Output of a DFT surrogate (not first-principles results).

compound, symmetry, case, functional, result
Co3VO4, "Cmmm, No. 65", at 300 K, ML-r2SCAN+U, lattice part of the thermal conductivity along c 17.9 W/m-K
Ba3Ge4, "Immm, No. 71", -, ML-r²SCAN, optical reflectivity R at 633 nm 32.9 %